CuHf₇Ge₂ in P1̄ / ML-DFT-r2SCAN / predicted band-gap energy 0.0 eV
Si₃Ge₆P₁₁ in R3̄ / ML-DFT-HSE06 / electronic dielectric constant 10